Estimates for ideal, clean interfaces

We ran estimated r2SCAN+rVV10 on Ni(111) (Fm-3m) on top of PrOBr(001) (P4/nmm) (remark: this method failed a lab check: work of separation) and found that its work of separation (WoS) is 0.53 J m⁻².

When Fm-3m ThGe(100) on Pm-3n W(100) is calculated with estimated r2SCAN+rVV10, the work of separation (WoS) is 3.45 J m⁻².

When BiI<sub>3</sub>(01-12) (R-3) on top of GaP(110) (F-43m) is calculated with estimated r2SCAN+rVV10, the work of separation (WoS) is 0.33 J m⁻².

When KAs(001) (P2<sub>1</sub>2<sub>1</sub>2<sub>1</sub>) on top of Ca<sub>4</sub>Sb<sub>2</sub>O(001) (I4/mmm) is calculated with estimated r2SCAN+rVV10, the work of separation (WoS) is 0.46 J m⁻².

When V(110) on Al-ended AlB2(0001) (aluminium diboride structure) is calculated with estimated r2SCAN+rVV10 (remark: this method has passed no lab check, and failed one on pairs that react), the interfacial cleavage energy is 4.18 J m⁻².

We ran estimated r2SCAN+rVV10 on Pnma CaH2(011) on P63/m Si3N4(10-10) and found that its work of separation (WoS) is 2.11 J m⁻².

When Pm-3m RuAl(110) on Pa-3 ZnSe2(110) is calculated with estimated r2SCAN+rVV10 (remark: this method failed a lab check: work of separation), the work of separation (WoS) is 2.45 J m⁻².

When R3m NiS(10-11) on Cmcm ScGe(001) is calculated with estimated r2SCAN+rVV10, the work of separation (WoS) is 2.1 J m⁻².

We ran estimated r2SCAN+rVV10 on AuSn<sub>4</sub>(001) (Ccce) on top of Zr<sub>3</sub>AlN(001) (Cmcm) and found that its work of separation (WoS) is 2.11 J m⁻².

We ran estimated r2SCAN+rVV10 on Nb<sub>4</sub>N<sub>5</sub>(001) (I4/m) on top of TaTe<sub>4</sub>(100) (P4/mcc) and found that its work of separation (WoS) is 0.94 J m⁻².

We ran estimated r2SCAN+rVV10 on TiIr<sub>3</sub>(111) (Pm-3m) on top of ScPt(111) (Pm-3m) and found that its work of separation (WoS) is 3.77 J m⁻².

When Ag(111) (Fm-3m) on top of Pd<sub>3</sub>S(001) (Cmcm) is calculated with estimated r2SCAN+rVV10, the work of separation (WoS) is 2.07 J m⁻².

We ran estimated r2SCAN+rVV10 on Cmce Ga(001) on C2/m In2Ge2O7(010) (remark: this method failed a lab check: work of separation) and found that its work of separation (WoS) is 1.53 J m⁻².

When Al(110) (Fm-3m) on top of Zr<sub>5</sub>Te<sub>4</sub>(110) (I4/m) is calculated with estimated r2SCAN+rVV10, the work of separation (WoS) is 1.08 J m⁻².

When TaAs<sub>2</sub>(20-1) (C2/m) on top of Co<sub>2</sub>Si(101) (Pnma) is calculated with estimated r2SCAN+rVV10, the work of separation (WoS) is 3.24 J m⁻².

When TiRu(100) (Pm-3m) on top of RuB<sub>2</sub>(110) (Pmmn) is calculated with estimated r2SCAN+rVV10, the work of separation (WoS) is 4.68 J m⁻².